At the ML-r2SCAN level, GdCr3(BO3)4 in R32 shows an electron effective mass of 5.0 m_e. According to ML-r2SCAN+rVV10, NbReO6 in P21/m has a predicted band gap of 1.93 eV. At the ML-r2SCAN and HSE06 level, monoclinic Sr3NiRuO6 in C2/c shows an electronic permittivity of 4.36. According to ML-HSE06, tetragonal BaCu2O2 in I41/amd has a predicted band gap of 2.71 eV. At the ML-r2SCAN level, the tetragonal LaFeGaAl2(103) surface in P4/mmm shows a surface energy of 1.33 J/m2. At the ML-G0W0 with spin-orbit coupling level, trigonal Al2GaFeAg4Se8 in P-3m1 shows a predicted band gap of 0.87 eV. According to ML-r2SCAN+rVV10, monoclinic PSeBr in P21/c has a hole mass of 1.63 m_e. According to ML-HSE06, Pb3Hg5V2O16 in P-3m1 has an electronic permittivity of 4.88. At the ML-r2SCAN level, trigonal Hf3V8W in P3m1 shows a predicted band gap of 0.00 eV. According to ML-HSE06, trigonal AgPdCrO6 in P-31c has a predicted band gap of 0.03 eV. At the ML-r2SCAN level, monoclinic Sm2YGe3Sb4 in C2 shows a shear modulus of 39.1 GPa. According to ML-r2SCAN, BaMgZnS3 in Cmcm (remark: without LO-TO splitting) has a highest zone-center phonon of 351 cm-1. At the ML-r2SCAN level, ZrPd3 on BP(001) shows an interface energy of 1.36 J/m². At the ML-HSE06 level, a-Ti0.51Mg0.49O1.234N0.184 (remark: a learned potential made the glass) shows a predicted gap with tail states of 3.57 eV. According to ML-r2SCAN+U, the monoclinic La2NiSrO6(111) surface in P21/c (from the bulk band edges) has an ionization potential of 5.75 eV. According to ML-r2SCAN+rVV10 with HSE06 band edges, I-42d ZnGeAs2(110) on P213 FeSi(110) has a valence offset (film less substrate) of 0.15 eV. According to an ML model of a learned potential, a-Sb24Si15Se38Te23 has a density of 4.58 g/cm³. According to ML-HSE06, hexagonal LaCHf2N4 in P-6 has a predicted band gap of 0.00 eV. At the ML-HSE06 level, rhombohedral ordered Sn0.5Ge0.5Sb in R3m shows a predicted band gap of 0.00 eV. At the ML-r2SCAN level, monoclinic Y12Si9Te4S42 in P21/c shows a shear modulus of 21.6 GPa. According to ML-r2SCAN+rVV10, triclinic Co2AlPSe6 in P-1 has a formation energy of -0.41 eV/atom. At the ML-r2SCAN with HSE06 band edges level, the 6H-SiC (0001)/Be4B interface (remark: this method failed a lab check) shows an electron barrier of 0.63 eV. According to ML-r2SCAN, Ba/Be site exchange in monoclinic Ba3Be2Si2N6 in C2/c (charge: 0) has an energy to exchange two nearby atoms of 4.60 eV. According to ML-PBE0, Ca16InSi7O31F in P1 has a formation energy of -3.12 eV/atom.